Output of a DFT surrogate (not simulated directly).

Within ML-r2SCAN meta-GGA, a (111)-oriented TiCo3 surface [Pm-3m, No. 221] is found to have an E_ads(H) from r2SCAN of -0.9 eV.
a (100)-oriented Li2Pd3Pt surface [C2/m, No. 12] was studied in ML-RPBE, where its ΔE_ads(CH3) at the RPBE level equals 0.7 eV.
Within ML-RPBE, a (010)-oriented HfCuMg surface [Pnma, No. 62] is found to have a ΔE_ads(OOH) at the RPBE level of 1.7 eV.
Within ML-RPBE, a (100)-oriented Ga8Pd6Pt3Au4 surface [C2/m, No. 12] is found to have a ΔE_ads(COOH) at the RPBE level of -0.1 eV.
Within ML-r2SCAN meta-GGA, a (001)-oriented VCoGa2 surface [Pnma, No. 62] is found to have an E_ads(N) from r2SCAN of -0.8 eV.
Within ML-RPBE, a (10-10)-oriented Ba3AlPt2O9 surface [P63/mmc, No. 194] is found to have a RPBE ΔE_ads(*O) of 2.3 eV.
a (011)-oriented Zr2GeSnSe2 surface [Pmmm, No. 47] was studied in ML-RPBE, where its ΔE_ads(CO) at the RPBE level equals -0.7 eV.
Within an ML model of the study of adsorption in HSE06 (starting from r2SCAN's structures), the (102) surface of CaVAs2O7 [P21/c] is found to have an E_ads of H2O (HSE06) of -0.9 eV.